These calculated values have been blurred a little, so none is exact.

With the approximate r²SCAN+rVV10 with HSE06 band edges functional, the hole barrier from the bottom layer into the top layer for the ZrSe2/Mo0.75W0.25Se2 vdW heterojunction (remark: this method failed a lab check: barrier for holes) works out to about 0.67 eV.
Here the Schottky barrier Φn for the interface between ScSe and Ga2AsSb(001) (remark: this method failed its lab check) is given by approximate r²SCAN with HSE06 band edges as about 0.02 eV.
Modelling O in Al at 850 K with approximate r²SCAN, one finds that the Gibbs energy of GB segregation is about -0.26 eV.
At the approximate r²SCAN (Ansatz, on a learned potential's structure, cutoff ev: 650, mesh ang: 32) level, the energy of segregation per defect for the ruthenium (11-22) grain boundary containing interstitial carbon (site 1) and interstitial oxygen (site 3) is about -1.1 eV.
When C on B's site next to N on B's site in h-BN (P63/mmc) is treated with approximate r²SCAN, the transition level ε(2+/+) measured from the VBM is about -0.03 eV.
If you need the transition level ε(4−/5−) measured from the VBM for Al on Hf's site next to W on Hf's site in HfZrO4 (Pc, an ordered alloy) (remark: some electrons of Al_Hf–W_Hf(-4) may be the host's own; Al_Hf–W_Hf(-4) may not be converged; some electrons of Al_Hf–W_Hf(-5) may be the host's own; Al_Hf–W_Hf(-5) may not be converged), approximate r²SCAN gives 4.78 eV.
According to approximate r²SCAN+rVV10, the work of separation (WoS) for W(111) (Im-3m) with a LaB6(111) (Pm-3m) overlayer equals 2.4 J/m^2.
Property: association energy for neutral defects (> 0 is attractive); system: a S–Ge defect pair (S_{C}–Ge_{Si}) in 4H-carborundum; approximate HSE06 value: about 0.19 eV.
The approximate r²SCAN+rVV10 with HSE06 band edges result for the electron barrier from the bottom layer into the top layer of the CF/Bi2Se3 vdW heterojunction is about 1.3 eV.
For migration of the Br interstitial in zinc telluride (q=-1), the 3D migration barrier at the approximate r²SCAN level of theory is 0.93 eV.
The transition level ε(0/−) measured from the VBM that approximate r²SCAN assigns to a Si–Al defect pair (Si_{Hf}–Al_{Hf}) in o-hafnium dioxide (#29) is about 0.17 eV.
